All results below come from a machine-learned surrogate that estimates what the named method would give; none is a calculation or measurement. Some random noise has been added.

Note on an interstitial Ag atom held at a vacancy decorated with one Sn on adjacent substitutional sites in silicon (Si): interstitial trapping energy (energy before capture minus energy after, neutral charge states throughout) with ML-predicted HSE is 3.61 eV.
For the association energy (> 0 is attractive) for neutral pair from neutral constituents for the Na-Cu pair (Na(Si)–Cuᵢ) in diamond cubic Si (Fd3̄m), the ML-predicted HSE value is 2.66 eV.
[ML-predicted HSE] The E_b (energy released on pairing) for neutral pair from neutral constituents for the Cu_Si–Br_Si center in Si-I is 2.67 eV.
Property: E_b for neutral pair from neutral constituents (> 0 is attractive); system: a complex of vanadium on a lattice site and an interstitial copper atom in Ge (germanium); ML-predicted HSE value: 1.76 eV.
The ML-predicted HSE result for the interstitial binding energy (relative to the existing neutral cluster and a distant neutral interstitial, positive if bound) of an extra Zr atom between lattice sites added to the vacancy-centred Zn2V cluster in Ge (germanium) is 2.6 eV.
We consider a vacant site bordered by one C and two N in substitutional positions in diamond cubic Si (Fd3̄m) (remark: all defects neutral), for which the ML-predicted HSE total binding energy is 5.31 eV.
Result for Ag on Si's site next to Li on Si's site in diamond cubic Si (Fd-3m), ML-predicted HSE level, pair binding energy (positive = bound) for neutral pair from neutral constituents: 2.03 eV.
The ML-predicted HSE result for the trap binding energy (last interstitial only, all species neutral, positive if trapped) of diamond cubic Si (Fd-3m) containing the Nb_i defect attached to a single Sn3V defect is 1.9 eV.
For the complex binding energy (neutral pair from neutral constituents, isolated defects minus complex) for the Co–B complex (Coᵢ–Bᵢ) in Ge, the ML-predicted HSE value is 2.3 eV.
The association energy (energy released on pairing) for neutral pair from neutral constituents for Ta on Si's site next to interstitial W in diamond cubic Si (Fd-3m), according to ML-predicted HSE, is 1.5 eV.
